Estimates for ideal, clean interfaces

Calculations on a film of cubic ZnSe (110) on fluorite CaF$_{2}$ (110) with ML-r2SCAN+rVV10 yield a work of separation W$_{sep}$ of 0.69 J/m2.